At the ML-r2SCAN level, glassy TeO2-TiO2-SiO2 (33 mol% TiO2 and 5 mol% SiO2, balance TeO2) (remark: a learned potential made the glass) shows a static dielectric constant of 22.

According to ML-r2SCAN, Al8Au5Y2Si2(170) (Cmmm) has a surface energy of 1.2 J/m2.

According to ML-r2SCAN+rVV10, a neutral mercury-site vacancy (V(Hg)) in Zn3HgSe4 (P-43m) (Hg-rich limit) has a formation energy of 2.2 eV.

According to ML-HSE06+SOC, the Ga0.375In0.625P/Ga0.375Al0.625As heterojunction, (110) orientation, at the in-plane lattice constant of In0.75Al0.25As (remark: this method failed a lab check) has a hole barrier from the first layer into the second of -0.1 eV.

At the ML-r2SCAN+rVV10 level, V3Sb(100) [Pm-3n]/PbTe(100) [Fm-3m] (remark: this method failed a lab check) shows a work of separation of 1.8 J/m².

At the ML-r2SCAN+U level, MnInO(AsO4) (Pnma) (remark: without LO-TO splitting) shows a highest zone-center phonon of 895 cm-1.

At the ML-r2SCAN+rVV10 with HSE06 band edges level, the Ni(001)–scheelite-structured CaWO4(001) interface shows an electron barrier of 1.4 eV.

At the ML-r2SCAN+rVV10 level, K4GeSiSe6 (Cm) shows a hole mass of 2.6 m_e.